Machine-learning estimates, not calculations

{"compound": "rutile SnO2", "space_group": "P42/mnm", "system": "Al-Fe pair (AlSn–FeSn)", "method": "ML-HSE06 hybrid DFT", "remark": "shallow levels aren't counted", "transition level above valence band (+1/0) [eV]": 0.74}
{"compound": "2H-MoS2", "space_group": "P63/mmc", "system": "vacancy-Fe pair (V_Mo–Fe_i)", "method": "surrogate HSE06 hybrid DFT", "remark": "shallow levels aren't counted", "transition level above valence band (0/-1) [eV]": 0.53}
{"compound": "quartz (SiO2)", "space_group": "P3221", "system": "P-S pair (PSi–SO)", "method": "surrogate HSE06 hybrid DFT", "remark": "shallow levels aren't counted", "transition level above valence band (+1/-1) [eV]": 5.55}
{"compound": "monoclinic ZnGaInO4", "space_group": "P2/m", "system": "Ag-Be pair (AgZn–BeIn), ordered alloy", "method": "estimated HSE06 hybrid DFT", "remark": "shallow levels aren't counted", "transition level above valence band (0/-1) [eV]": 0.95}
{"compound": "4H-SiC", "system": "P-vacancy pair (PC–VC)", "method": "surrogate HSE06 hybrid DFT", "binding energy (positive if they attract) (P_C(+1) + v_C(0) → P_C–v_C(+1)) [eV]": 0.73}
{"compound": "cubic MgO", "space_group": "Fm-3m", "system": "vacancy-Cu pair (V_O–Cu_i)", "method": "ML-HSE06 hybrid DFT", "binding energy (positive if they attract) (v_O(+2) + Cu_i(+1) → v_O–Cu_i(+3)) [eV]": -0.24}
{"compound": "tetragonal GeO2", "system": "S-Zn pair (SO–ZnGe)", "method": "ML-HSE06 hybrid DFT", "binding energy (positive if they attract) (between neutral defects) [eV]": 2.26}
{"compound": "diamond cubic Si", "space_group": "Fd-3m", "system": "Ag on Si's site next to Au on Si's site", "method": "estimated HSE06 hybrid DFT", "binding energy (positive if they attract) (Ag_Si(0) + Au_Si(0) → Ag_Si–Au_Si(0)) [eV]": 1.72}
{"compound": "monoclinic ZrO2", "space_group": "P21/c", "system": "P-Na pair (P_Zr–Na_i)", "method": "ML-HSE06 hybrid DFT", "binding energy (positive if they attract) (P_Zr(-1) + Na_i(+1) → P_Zr–Na_i(0)) [eV]": 0.84}
{"compound": "CuAu-I ordered InGaAs2", "space_group": "P-4m2", "system": "C on Ga's site next to Nb on Ga's site, an ordered alloy", "method": "ML-predicted HSE06 hybrid DFT", "binding energy (positive if they attract) (C_Ga(+1) + Nb_Ga(+2) → C_Ga–Nb_Ga(+3)) [eV]": -0.38}
{"compound": "theta-Al2O3", "space_group": "C2/m", "system": "C-Fe pair (CO–FeAl)", "method": "estimated HSE06 hybrid DFT", "remark": "shallow levels aren't counted", "transition level above valence band (0/-1) [eV]": 3.52}
{"compound": "α-GaN", "system": "Fe-Hf pair (FeGa–HfGa)", "method": "ML-HSE06 hybrid DFT", "binding energy (positive if they attract) (Fe_Ga(0) + Hf_Ga(+1) → Fe_Ga–Hf_Ga(+1)) [eV]": 0.09}
{"compound": "orthorhombic HfO2", "space_group": "Pca21", "system": "Se-Ta pair (SeO–TaHf)", "method": "ML-estimated HSE06 hybrid DFT", "binding energy (positive if they attract) (Se_O(+4) + Ta_Hf(+1) → Se_O–Ta_Hf(+5)) [eV]": -0.35}
{"compound": "h-BN", "space_group": "P63/mmc", "system": "Ga on N's site next to Si on N's site", "method": "ML-predicted HSE06 hybrid DFT", "binding energy (positive if they attract) (Ga_N(-1) + Si_N(-1) → Ga_N–Si_N(-2)) [eV]": 0.24}
{"compound": "rock-salt ZrN", "space_group": "Fm-3m", "system": "V_Zr-mediated Ag_Zr diffusion", "method": "estimated r2SCAN meta-GGA", "migration barrier [eV]": 3.4}
{"compound": "cubic In2O3", "system": "Mg-P pair (MgIn–PO)", "method": "estimated HSE06 hybrid DFT", "remark": "shallow levels aren't counted", "transition level above valence band (+2/0) [eV]": 2.32}